Machine-learning estimates

ML-r2SCAN+rVV10 run on (0001)-oriented Se1 Te4 Zn5 surface (P3m1, No. 156), from the bulk band edges finished: ionization potential = 5.20 eV
ML-HSE run on Ba2LuFeO6 (Fm-3m), (221) surface, from the bulk band edges finished: ionization potential = 5.87 eV
ML-HSE run on (100)-oriented B1 Eu1 O3 surface (P2_1/m, No. 11), from the bulk band edges finished: ionization potential = 7.32 eV
ML-r²SCAN run on (101)-oriented Ca1 Sn1 Sr1 surface (Pnma, No. 62), from the bulk band edges finished: ionization potential = 3.04 eV